Neural-network predictions for known or invented materials:

We ran ML-r²SCAN+U on K2MgCrF6 (space group I4/mmm) and found that its m_h is 11 m_e.
We ran ML-r²SCAN+rVV10 on Ba4SbAsI2 (space group P-3m1) and found that its m_h is 2.7 m_e.
When AlGaSeS2 (space group Cmc2_1) is calculated with ML-r²SCAN+rVV10, the m_h is 1.0 m_e.
When CsBa2PaO5 (space group Immm) is calculated with ML-r2SCAN, the m_h is 2.4 m_e.
We ran ML-r²SCAN+rVV10 on MgRuSe4 (space group Pna2_1) and found that its m_h is 1.4 m_e.
When Cd2B2Pt2SO6 (space group P-1) is calculated with ML-r²SCAN+U, the m_h is 1.5 m_e.
When RbK2CdBr5 (space group I4/mcm) is calculated with ML-r²SCAN+rVV10, the m_h is 2.8 m_e.
We ran ML-r²SCAN+U on NaCr(MoO4)2 (space group C2/m) and found that its m_h is 8 m_e.